Rough figures, taken from calculations and perturbed at random

At the approximate HSE06 hybrid DFT level, a vanadium dopant on a Si site complexed with a B dopant on a C site in 4H-SiC shows a trap level Et − Ev (-1/-2) of 2.97 eV.
According to approximate HSE06, a nearest-neighbor pair of an extra, interstitial F atom and Ti on the Hf site in monoclinic HfO2 (remark: Ti_Hf–F_i can rearrange into a lower defect; F_i can rearrange into a lower defect) has a binding energy (attraction positive) for Ti_Hf(0) + F_i(-1) → Ti_Hf–F_i(-1) of 0.38 eV.
According to approximate HSE06, C occupying one O site in the first coordination shell of the C_Al substitutional defect in alpha-Al2O3 (R-3c) (remark: a level of C_Al–C_O may be missing) has a complex binding energy for total charge -1 of 5.11 eV.
According to approximate HSE06, substitutional F on the N sublattice next to a Mn_Ga substitution in wurtzite GaN (P63mc) has a binding energy (Fermi level at mid-gap) of 1.6 eV.
According to approximate HSE06, the Ge_Al-Sc_Al pair in wurtzite AlN (P63mc) has a distance of the +1/-1 level below the conduction band of 0.77 eV.